Machine-learning estimates, not calculations

[ML-predicted HSE06] wurtzite GaN, first-neighbour pair formed by an extra F atom between lattice sites and S occupying one N site: E_B (neutral) = 3.19 eV
[ML-predicted HSE06] m-ZrO2, Ga_O-I_O pair (remark: shallow levels aren't counted): thermodynamic charge transition level (+1/0) from the valence band = 3.05 eV
[ML-predicted HSE06] diamond cubic Si (Fd-3m), complex of an extra, interstitial Co atom and an extra, interstitial H atom (remark: shallow levels aren't counted): thermodynamic +2/0 level above the valence band = 0.06 eV
[surrogate HSE06] Hf0.5Zr0.5O2 in hafnia's polar orthorhombic form, with Hf and Zr in alternate (001) planes, Hf_Zr-Mg_Zr complex: reaction energy gain for Hf_Zr(0) + Mg_Zr(0) → Hf_Zr–Mg_Zr(0) = 0.2 eV
[estimated HSE06] bixbyite In2O3, C_In-Li_In complex: fixed-charge binding energy (q = +1) = 1.42 eV
[ML-predicted HSE06] anatase TiO2, nearest-neighbor pair of Sr on the Ti site and Lu replacing a Ti atom (remark: shallow levels aren't counted): +1/0 level, VBM-referenced = 0.88 eV
[ML-HSE06] ZrSiO4 (I41/amd), interstitial Zr atom and the Fe_i defect on neighbouring sites (remark: shallow levels aren't counted): transition level above valence band (0/-1) = 5.82 eV
[ML-predicted r2SCAN] ZnO (P63mc), Fe on interstitial sites, q = +1, wurtzite: energy barrier for diffusion (excluding formation) = 0.45 eV
[ML-estimated HSE] m-HfO2, pair made of a C-on-O substitution and vanadium at an interstitial site: pairing energy (positive if bound) for C_O^{-2} + vanadium_i^{0} ⇌ (C_O–vanadium_i)^{-2} = 0.73 eV
[ML-HSE06] 4H-SiC (P63mc), B-on-Si substitution with an extra Cu atom between lattice sites as its nearest neighbour: energy released by the reaction B_Si(-1) + Cu_i(+1) → B_Si–Cu_i(0) = 1.47 eV
[ML-predicted HSE06] 2H-WSe2, Ti on W's site next to Zr on W's site (remark: shallow levels aren't counted): thermodynamic 0/-1 level above the valence band = 0.15 eV
[surrogate HSE06] diamond, In substituting for C paired with a missing C atom: binding energy (positive if they attract) (In_C(0) + v_C(0) → In_C–v_C(0)) = 9.72 eV
[ML-predicted HSE06] 2H-MoS2 (P63/mmc), complex of Na in place of one Mo atom and interstitial H: complex binding energy with E_F at mid-gap = 1.73 eV
[surrogate HSE06] β-Si3N4, C-on-Si substitution and the B_Si substitutional defect on neighbouring sites (remark: shallow levels aren't counted): -1/-2 level relative to the VBM = 4.54 eV
[ML-HSE06] hafnon, HfSiO4, La on Si's site next to Mo on Hf's site: stabilization energy of the pair in La_Si(+1) + Mo_Hf(+2) → La_Si–Mo_Hf(+3) = -0.12 eV
[estimated HSE06] θ-Al2O3, F_O substitution next to substitutional Ge on the Al sublattice: binding energy with pair and constituents neutral = 3.29 eV
[ML-HSE06] zinc-blende CdTe, nearest-neighbor pair of interstitial O and a Li_Cd substitution (remark: shallow levels aren't counted): 0/-1 thermodynamic level (from VBM) = 0.39 eV
[ML-estimated r2SCAN] SiO2 (P3221), interstitial rhenium diffusion, α-quartz, charge +1: kinetic barrier to long-range diffusion = 1.25 eV
[ML-predicted HSE06] InGaZnO4 (P2/m), Ca_In-Mg_In pair, an ordered alloy (remark: shallow levels aren't counted): transition level above valence band (-1/-2) = 1.08 eV
[surrogate HSE06] rutile GeO2, Lu on Ge's site next to Si on Ge's site: binding energy of the complex formed via Lu_Ge(0) + Si_Ge(0) → Lu_Ge–Si_Ge(0) = 0.3 eV
[estimated r2SCAN] bixbyite Sc2O3, Cd in interstitial configuration in charge state 0: diffusion barrier = 0.87 eV
[estimated HSE06] SiGe, ordered as zinc blende (the real alloy is random), Pt substituting for Ge paired with a Li_i interstitial: binding energy (positive if they attract) (between neutral defects) = 1.07 eV
[surrogate HSE06] litharge-type SnO, Mg atom at an interstitial site, q = +2: rate-limiting migration barrier = 0.61 eV
[ML-estimated HSE06] zinc-blende ZnSe (F-43m), Sn substituting for Zn and Nb at a site normally held by Zn side by side: binding energy, neutral complex from neutral partners = 0.29 eV
[ML-HSE06] hexagonal La2O3 (P-3m1), C_La-Si_La complex: binding energy for C_La(-5) + Si_La(+1) → C_La–Si_La(-4) = 1.27 eV
[estimated HSE06] cuprite Cu2O, substitutional Hf on the Cu site next to the H interstitial: binding energy in the neutral charge state = 1.33 eV
[surrogate r2SCAN] InP, interstitial I atom with charge +3, zinc-blende: diffusion barrier = 1.56 eV
[ML-predicted HSE06] wurtzite AlN, Mo interstitial with charge +1: hopping barrier for long-range diffusion = 2.09 eV
[estimated HSE06] rock-salt MgO, substitutional S on the O site adjacent to interstitial Mn: binding energy (positive if they attract) (S_O(0) + Mn_i(+1) → S_O–Mn_i(+1)) = 0.32 eV
[estimated HSE06] zinc-blende AlAs, Mn_i defect in the first coordination shell of substitutional Ta on the Al site (remark: shallow levels aren't counted): ε(+2/+1) − E_V = 0.79 eV
[ML-predicted DFT-HSE06] diamond-cubic germanium, pair made of a vanadium interstitial defect and a Fe interstitial defect: association energy (n-type limit, E_F = E_c, > 0 is attractive) = 0.65 eV
[surrogate HSE06] β-Ga2O3, Ta_Ga-H_i pair: binding energy (positive if they attract) (Ta_Ga(0) + H_i(+1) → Ta_Ga–H_i(+1)) = 0.14 eV